## WMo3N6 (space group Cmcm)
ML-r2SCAN results
ΔE$_f$: -0.54 eV atom⁻¹

## Fm-3m PrH2(111) on I4/mmm Bi2O2Se(112)
ML-r2SCAN+rVV10 results
remark: this method failed a lab check
work of separation: 1.48 J/m²